Output of a DFT surrogate for possibly hypothetical materials:

1. CsSn9Se18 (P-3m1): ML-r²SCAN+rVV10 (remark: without LO-TO splitting) highest zone-center phonon 243 cm⁻¹